Surrogate-model predictions for known or invented materials (not first-principles results):

A (11-1)-oriented surface of monoclinic Ba₃Hg₄Pb₇ in C2/m was studied in ML-RPBE, where its RPBE adsorption energy of OOH equals 2.74 eV. Within ML-RPBE, a (001)-oriented surface of orthorhombic Ti₆InBi in Amm2 is found to have a RPBE adsorption energy of H of -1.06 eV. A (110)-oriented surface of triclinic Tm₁₃In₂ in P-1 was studied in an ML model of the study of adsorption in HSE06+D4 (starting from r2SCAN's structures), where its OH adsorption energy (HSE06+D4) equals -2.94 eV. Within ML-RPBE, the (11-2) surface of Pt(PO4)(OH) in P-1 is found to have a RPBE adsorption energy of H of -1.53 eV.